Surrogate-model predictions

| crystal | symmetry | case | theory | remark | result |
|---|---|---|---|---|---|
| HZO | Pc, monoclinic | N-Cu pair (N_O–Cu_Hf), ordered arrangement of the alloy atoms | surrogate HSE06 | shallow levels aren't counted | (+/0) charge transition level above the VBM 2.19 eV |
| beta-silicon nitride | - | Cr-P pair (Cr_i–P_Si) | estimated HSE06 | shallow levels aren't counted | acceptor ionization energy (0/-) 3.62 eV |